Estimates, from a fitted model

Columns: ML-estimated band gap [eV]; ML-estimated Debye θ [kelvin]; ML-estimated incompressibility [GPa]; ML-estimated static dielectric constant
OS2SiSr: 4.84 318 43.0 8
Sr2VIO4 (Pbcm, #57): 2.54 290 56 10
In0.38Ga0.62N (P63mc): 2.07 505 163 11
TaCdSe3: 0.64 177 45.8 25
Yb2Cd0.99Hg0.01Se4: 1.80 184 61 13
Ba0.29Pb0.71S: 1.71 193 42.1 42
Ga2O2.85Se0.15: 4.27 522 180 12
Al0.1Cd0.9Sb0.03Te0.97: 1.54 164 41.0 11